Estimated by a model fitted to DFT

{"formula": "crystalline InGaZnO4, with Ga and Zn ordered in rows", "case": "substitutional Mn on the Ga sublattice next to a V_Ga vacancy", "xc": "surrogate HSE06", "fixed-charge binding energy (q = +2) [eV]": 0.6}
{"formula": "C", "sg": "Fd-3m", "case": "nearest-neighbor pair of a C_i interstitial and Si on the C site", "xc": "estimated HSE06", "energy lowering upon pairing, Si_C(0) + C_i(0) → Si_C–C_i(0) [eV]": 1.21}
{"formula": "zircon-type HfSiO4", "case": "F_O-Na_Si complex", "xc": "ML-estimated HSE06", "complex binding energy with E_F at the conduction band's bottom [eV]": -0.37}
{"formula": "HfZrO4", "sg": "Pc", "case": "1NN complex of the C-on-O substitution with Br substituting for O, an ordered alloy", "xc": "ML-estimated HSE06", "binding energy for Br_O(-1) + C_O(-2) → Br_O–C_O(-3) [eV]": 0.14}
{"formula": "ferroelectric orthorhombic HfO2", "case": "Ba_Hf-Ta_Hf pair", "xc": "ML-HSE06", "binding energy evaluated at mid-gap [eV]": 0.61}
{"formula": "zinc-blende InP", "sg": "F-43m", "case": "complex of substitutional Ga on the P site and substitutional Ca on the In site at nearest-neighbour separation", "xc": "ML-HSE06", "complex binding energy for total charge -1 [eV]": 0.19}
{"formula": "4H-SiC", "case": "one Be atom in place of a host Si atom with one Ru atom in place of a host C atom as its nearest neighbour", "xc": "ML-predicted HSE06", "charge-conserving binding energy for Be_Si(-2) + Ru_C(+2) → Be_Si–Ru_C(0) [eV]": 3.71}
{"formula": "diamond cubic Si", "sg": "Fd-3m, No. 227", "case": "interstitial vanadium atom adjacent to a substitutional silver impurity", "xc": "surrogate HSE06 hybrid DFT", "binding energy (positive if they attract) (Ag_Si(-1) + vanadium_i(+1) → Ag_Si–vanadium_i(0)) [eV]": 1.85}
{"formula": "wurtzite GaN", "case": "interstitial K and the O_N substitutional defect side by side", "xc": "ML-predicted HSE06", "fixed-charge binding energy for O_N(+1) + K_i(+1) + 2 e⁻ → O_N–K_i(0) [eV]": -0.16}
{"formula": "β-Si3N4", "case": "substitutional Re on the Si site immediately neighbouring the Mn_Si substitutional defect", "xc": "ML-HSE06", "stabilization energy of the pair in Mn_Si(+1) + Re_Si(+1) → Mn_Si–Re_Si(+2) [eV]": -0.05}
{"formula": "α-quartz SiO2", "case": "B_Si-Se_O complex", "xc": "ML-HSE06", "fixed-charge binding energy for B_Si(+1) + Se_O(+2) → B_Si–Se_O(+3) [eV]": 3.87}
{"formula": "zinc-blende GaSb", "case": "Si on Sb's site next to interstitial N", "xc": "ML-estimated HSE06", "neutral-state association energy [eV]": 1.24}